Q: What does ML-r²SCAN+rVV10 give for GdAlH2SeI2 (R-3m)?
A: The estimated Eg is 2.4 eV.

Task: estimate the ML-r²SCAN+rVV10 result for amorphous silicon aluminum boron oxynitride (Al/(Si+Al+B) = 0.27, B/(Si+Al+B) = 0.15, N/(N+O) = 0.52) (remark: a learned potential made the glass).
Answer: ρ 2.8 g/cm^3

Q: What does an ML model of the study of a defect (r²SCAN+rVV10, against HSE06's band edges) give for Ni on As's site in As2Te2Se (R-3m) (remark: further charges may be stable)?
A: The mid-gap defect formation energy in the most favourable chemical-potential limit is 0.7 eV.

Task: estimate the ML model of a learned potential result for amorphous Si38Al32La30 oxynitride with 20% N.
Answer: ρ 4.1 g/cm^3

Task: estimate the ML-r²SCAN result for the (110) surface of Y11FeAl20O48 (yttrium iron aluminum oxide) (F222, #22).
Answer: surface energy per unit area 1.8 J m-2

Q: What does ML-r²SCAN give for intermetallic Ni6Zn5Sn (Cmmm, #65)?
A: The formation energy per atom is -0.2 eV per atom.

Q: What does ML-r²SCAN give for the (010) surface of Sr23NiNb4O32 (Cc) (from the bulk band edges)?
A: The IP is 2.1 eV.

Q: What does ML-r²SCAN give for Ni2CuSi2 (nickel copper silicide) (R-3m, #166)?
A: The formation energy per atom is -0.3 eV per atom.